Formula, Symmetry, Theory, Excess of the least direct gap over the band gap by DD-r2SCANH [eV]
tetragonal CsRb2TlNbO3F3, I4mm, ML-DD-r2SCANH with spin-orbit coupling, 0.809
monoclinic B4O5S, C2, ML-DD-r2SCANH with spin-orbit coupling, 0.267
triclinic AgVTeO6, P-1, ML-DD-r2SCANH with spin-orbit coupling, 0.041
K3NaMg2Si2O8, Pca21, ML-DD-r2SCANH with spin-orbit coupling, 0.005
rhombohedral Li2Nb2Ge3N8, R-3m, ML-DD-r2SCANH with spin-orbit coupling, 0.199
orthorhombic Zn2Te2Se2SO4, Imm2, ML-DD-r2SCANH with spin-orbit coupling, 0.162
triclinic Cd2AuGaGe2N6, P1, ML-DD-r2SCANH with spin-orbit coupling, 0.069
tetragonal Ba8MgZn7As8F8, I-4m2, ML-DD-r2SCANH, 0.000
triclinic LaBiSeSF2, P-1, ML-DD-r2SCANH with spin-orbit coupling, 0.042
Sr4SnN4, P21/c, ML-DD-r2SCANH with spin-orbit coupling, 0.014
triclinic KNaTiF6, P-1, ML-DD-r2SCANH with spin-orbit coupling, 0.003
Mg2Sc2Te5, C2/m, ML-DD-r2SCANH with spin-orbit coupling, 0.534
tetragonal HgF2, P42/mnm, ML-DD-r2SCANH with spin-orbit coupling, 0.039
Be2SnSiP4, I-4, ML-DD-r2SCANH with spin-orbit coupling, 0.215
orthorhombic Hg3VO4(GdO3), Pna21, ML-DD-r2SCANH with spin-orbit coupling, 0.051
trigonal SrAs2O6, P-31m, ML-DD-r2SCANH with spin-orbit coupling, 0.293